A fitted model's guesses for possibly hypothetical materials:

Compound & Space group & Case & Method & Remark & Result \\
\hline
Na₂VPN₄ & I4̄ & - & ML-DFT-r2SCAN & - & formation energy -0.86 eV/atom \\
Ta₃Au on Si(001), with O segregated at the interface & - & - & ML-r²SCAN with HSE06 band edges & this method failed a lab check & electron barrier 0.38 eV \\
In₀.₃₁₂₅Ga₀.₆₈₇₅As₀.₄₃₇₅Sb₀.₅₆₂₅/InₓAl₁₋ₓP (x = 0.5625) heterojunction on a (110) In₀.₇₅Ga₀.₂₅P substrate & - & - & ML-HSE06+SOC & this method failed a lab check & hole barrier from the first layer into the second 1.40 eV \\
DyOF & R3̄m & lead substitutional on oxygen & ML-DFT-HSE06 & further charges may be stable; 4f levels left out & transition level above valence band (+1/0) 3.88 eV \\
CuRbSe₂ & I4̄2d & Cuᵢ diffusion, path: the easiest & ML-r²SCAN on a learned potential's paths & - & migration barrier 0.20 eV \\
Sc2Ta6CoSn4Rh11 & R3m & - & ML-DFT-r2SCAN & - & plasma frequency 2.05 eV \\
AsSb₂Te₃ & P3̄m1 & - & ML-DFT (LDA) & - & estimated band gap 0.00 eV \\
In0.25Ga0.75As0.3125Sb0.6875/In0.75Ga0.25As0.375P0.625 on InAs(001) & - & - & ML-HSE06+SOC & this method failed a lab check & electron barrier from the first layer into the second -0.20 eV \\
CaRh₂Si₂ & I4/mmm & Rhᵢ diffusion, path: the easiest & ML-r²SCAN on a learned potential's paths & - & migration barrier 1.37 eV \\
Li₂Ta₂O₃F₆ & P1 & - & ML-DFT-r2SCAN & - & hole mass 5.0 m_e \\
Rb₄UPaPd₆S₁₂ & Immm & - & ML-PBEsol+U & - & electronic permittivity 7.59 \\
Ca2TaAlS6 & R3 & - & ML-DFT-HSE06 & - & estimated band gap 2.06 eV \\
Li₂MgPbN₂ & Pcca & - & ML-DFT-r2SCAN & - & bulk modulus 61 GPa \\
Zr2Al4N2O15 & C2/m & - & ML-DFT-r2SCAN & - & bulk modulus 153 GPa \\
Lu₁₄In₃Si₃ & P2₁ & - & ML-DFT-r2SCAN & - & estimated band gap 0.00 eV \\
Pm-3m TmTl(100) on C2/c Ta2O5(100) & - & - & ML-r²SCAN+rVV10 & this method failed a lab check & work of separation 3.35 J/m² \\
Ti₃GeS₄O₄ & P4̄m2 & - & ML-r²SCAN+U and HSE06 & - & static dielectric constant 27.2 \\
PtTe2 on AlGaN2(000-1) & - & - & ML-r²SCAN with HSE06 band edges & this method failed a lab check & electron barrier 2.85 eV \\
Gd₃ScSe₂O₁₂ & C2/c & - & ML-DFT-r2SCAN & - & mean electron effective mass 0.76 m_e \\
BaSnGePAs & P42 & temperature: 300 & ML-DFT-r2SCAN & - & mean lattice thermal conductivity with one isotope of each element at 300 K by the Boltzmann equation in r2SCAN 0.76 W/(m K) \\
TaRh3 on GaN(0001) & - & - & ML-r²SCAN with HSE06 band edges & this method failed a lab check & electron barrier 1.61 eV \\
Zn4GeSb7Te28Ir8 & R3m & - & ML-PBEsol+SOC & - & phonon-limited resistivity at 300 K 164 μΩ cm \\
cubic BAs(110) with a delafossite PtCoO₂(0001) overlayer & - & - & ML-r²SCAN+rVV10 with HSE06 band edges & this method failed a lab check & electron barrier 1.35 eV \\
largely disordered Sr3Al on amorphous HfSiO4 & - & - & ML-DFT-r2SCAN & a learned potential made the glass & unrelaxed work of separation 2.87 J/m² \\
InAs₁₋ₓPₓ (x = 0.8125)/CdS heterojunction on a (001) GaAs₀.₃₇₅Sb₀.₆₂₅ substrate & - & - & ML-HSE06+SOC & this method failed a lab check & electron barrier from the first layer into the second -0.09 eV \\
LiLa14RhS23 & P212121 & Mg on La's site & ML-DFT-HSE06 & further charges may be stable & transition level above valence band (0/-1) 0.41 eV \\
Sr(111)/ZnF₂(100) stack & - & - & ML-r²SCAN+rVV10 with HSE06 band edges & - & electron barrier 0.39 eV \\
Ca2Pb3O8 & C2/m & at 300 K & ML-DFT-r2SCAN & - & isotopically pure lattice thermal conductivity 6.1 W/(m K) \\
glassy Si₁₈.₈La₉.₁Hf₇O₆₅.₂ & - & - & ML-r²SCAN with HSE06's shift & a learned potential made the glass; this method failed a lab check & estimated Tauc gap 6.27 eV \\
Sr₂InSe₄ & P1̄ & (212)-oriented surface & ML-r²SCAN+rVV10 & - & surface energy 0.49 J/m2 \\
ScCrTeS₆ & P3̄1c & (101̄2)-oriented surface & ML-r²SCAN+U & - & surface energy 0.35 J/m2 \\
Na₃InV₂O₈ & C2/m & - & ML-DFT-r2SCAN & - & formation energy -2.36 eV/atom \\